Estimates for ideal, clean interfaces

Compound & Functional & Work of separation [J/m²] \\
\hline
HfGe2(010) [Cmcm] on NbIr(100) [P4/mmm] & ML-r2SCAN+rVV10 & 4.5 \\
R-3m RbHoS2(11-20) on R-3m KNdTe2(0001) & ML-r2SCAN+rVV10 & 0.4 \\
Rh(110) [Fm-3m] on Y4C5(010) [Pbam] & ML-r2SCAN+rVV10 & 4.71 \\
P-3m1 La2O3(0001) on I4/mmm RbAgO(110) & ML-r2SCAN+rVV10 & 0.44 \\